Estimated by a model fitted to DFT

HoRh(111) [Pm-3m] grown on Al2O3(0001) [R-3c] was studied in ML-r²SCAN+rVV10 (remark: this method failed a lab check: work of separation), where its work of separation equals 3.09 J/m^2.
Within ML-r²SCAN+rVV10, Ru2Si(010) [Pnma] grown on C(110) [Fd-3m] (remark: this method failed a lab check: work of separation) is found to have a work of separation of 4.46 J/m^2.
TaMoN(001) [P4/nmm] grown on ZrSi(001) [Cmcm] was studied in ML-r²SCAN+rVV10, where its work of separation equals 1.77 J/m^2.
Within ML-r²SCAN+rVV10, I4/mmm TiGa3(112) on Pnma Ca2Sn(001) (remark: this method failed a lab check: work of separation) is found to have a work of separation of 1.51 J/m^2.
Sc(0001) on SrMoO3(110) (cubic perovskite structure) was studied in ML-r²SCAN+rVV10 (remark: this method has passed no lab check, and failed one on pairs that react), where its work of separation equals 3.33 J/m^2.
NdCd(100) [Pm-3m] grown on Ta(100) [Im-3m] was studied in ML-r²SCAN+rVV10, where its work of separation equals 2.78 J/m^2.
Rh(111) [Fm-3m] grown on InS(010) [Pnnm] was studied in ML-r²SCAN+rVV10 (remark: this method failed a lab check: work of separation), where its work of separation equals 2.56 J/m^2.
Within ML-r²SCAN+rVV10, Fm-3m BaTe(100) on R-3m Ba2NF(10-14) is found to have a work of separation of 0.49 J/m^2.
Within ML-r²SCAN+rVV10, ZnS(110) [F-43m] grown on Rb2O(110) [Fm-3m] is found to have a work of separation of 0.95 J/m^2.
HfSiS(001) [P4/nmm] grown on MoN(10-10) [P6_3mc] was studied in ML-r²SCAN+rVV10, where its work of separation equals 1.16 J/m^2.
Within ML-r²SCAN+rVV10, Pt(111) [Fm-3m] grown on NbIr(100) [P4/mmm] is found to have a work of separation of 5.3 J/m^2.
Within ML-r²SCAN+rVV10, P63/mmc Hf2S(0001) on P63mc ZnO(0001)A (remark: this method failed a lab check: work of separation) is found to have a work of separation of 3.95 J/m^2.
ZrSe3(001) [P2_1/m] grown on Sb2S3(100) [Pnma] was studied in ML-r²SCAN+rVV10, where its work of separation equals 0.24 J/m^2.
Within ML-r²SCAN+rVV10, Ti3InN(111) [Pm-3m] grown on SrZrO3(100) [Pm-3m] (remark: this method failed a lab check: work of separation) is found to have a work of separation of 1.94 J/m^2.
Within ML-r²SCAN+rVV10, P-3m1 Ce2N2Se(01-11) on Pnma NaMgF3(010) is found to have a work of separation of 0.92 J/m^2.
CoSi2(110) [Fm-3m] grown on InTaO4(110) [P2/c] was studied in ML-r²SCAN+rVV10 (remark: this method failed a lab check: work of separation), where its work of separation equals 1.57 J/m^2.